Machine-learning estimates:

formula & symmetry & functional & result \\
\hline
NiO (100) [Fm-3m] covered by IrP3 (100) [Im-3] & - & ML-r2SCAN+rVV10 & shortest film–substrate distance 2.38 Å \\
Y2Ni2Pb & Immm & ML-r2SCAN & universal elastic anisotropy index 0.92 \\